Estimates for ideal, clean interfaces

formula & theory & interfacial work of separation [J m-2] \\
\hline
Cmcm ScGe(010) covered by Pnma Ni$_2$Si(001) & ML-r2SCAN+rVV10 & 3.1 \\